Machine-learning estimates for possibly hypothetical materials (not simulated directly).

Formula; Space group; Functional; Transverse sound speed [km/s]
cubic Cu₃Ag₄Pd₁₅Pt₂; #225; ML-r²SCAN; 2.03
monoclinic Gd₂AlZn₂; #12; ML-r²SCAN; 2.17